However they are worded, all statements below give machine-learned estimates of the named method's results, not calculations or measurements. Some random noise has been added.

ML-estimated HSE06 | the nearest-neighbour configuration of the Sc interstitial and one Sc atom in place of a host Ge atom in rutile GeO2 | neutral-pair binding energy | 4.0 eV
Note that the ML-estimated r2SCAN interfacial segregation energy (energy at the preferred interface site, taking the semiconductor interior as zero) for one Pt atom in an interstitial position at the plane of contact between NiSi and Ge(110) (remark: an idealized interface) is about -1.7 eV.
As for the CoAl(110)/Ta-ended TaN(10-11) (tungsten carbide structure) boundary decorated with O impurities at 1.0e15 cm⁻² (remark: not checked against measurements), the interfacial work of separation with ML-estimated r2SCAN comes out at about 0.9 J/m2.
For reference, the ML-estimated HSE06 binding energy for N at an interstitial site in the first coordination shell of the Zn_Si substitutional defect in SiGe (remark: all defects neutral) is 1.32 eV.
For the Cu(001)/wurtzite-type ZnO(10-10) junction incorporating 5.0 atoms/nm² of B (remark: not checked against measurements), ML-estimated r2SCAN gives the work of separation (relaxed separated slabs minus the joined interface, per unit area, with the impurity on its preferred side) as 2.2 J/m².
At the ML-estimated HSE06 level, the defect-pair binding energy (all species neutral, positive for attraction) for the first-neighbour pair formed by an interstitial Ni atom and one Zn atom in place of a host Si atom in silicon is about 1.1 eV.
For the first-neighbour pair formed by the Zr_Ge substitutional defect and Cl at an interstitial site in Ge, ML-estimated HSE06 gives the neutral-state binding energy as about 2.4 eV.
For the interstitial trapping energy of the Al4V cluster in germanium after capturing the Ag_i defect (remark: all defects neutral), ML-estimated HSE06 yields 2.78 eV.
